Calculated results with some random noise added

{"formula": "zinc-blende BAs", "case": "C in interstitial configuration in charge state 0, unpaired electrons: 2", "xc": "approximate r2SCAN", "remark": "If the spin changes on the way, to 0 unpaired electrons, the barrier in r2SCAN could be as low as 0.84 eV; If the spin changes on the way, to 0 unpaired electrons, the barrier in HSE06 could be as low as 0.78 eV", "rate-limiting migration barrier (in all three dimensions) [eV]": 0.94}
{"formula": "HfZrO4", "sg": "Pc", "case": "substitutional La on the Hf site directly beside substitutional W on the Hf site, an ordered alloy", "xc": "approximate HSE06", "complex binding energy for total charge -2 [eV]": -0.2}